Values estimated by a neural network for real and hypothetical materials (not simulated directly):

When the interface of In0.1875Ga0.8125As0.625P0.375 with Si1−xSnx (x = 0.09375) on a (110) ZnS substrate is calculated with ML-HSE06+SOC (remark: this method failed a lab check), the Ec(Si0.90625Sn0.09375) - Ec(In0.1875Ga0.8125As0.625P0.375) is -0.52 eV.
We ran ML-HSE06+SOC on the interface of InxGa1−xAs (x = 0.5625) with ZnSe on a (110) Ge0.90625Sn0.09375 substrate (remark: this method failed a lab check) and found that its Ec(ZnSe) - Ec(In0.5625Ga0.4375As) is 0.41 eV.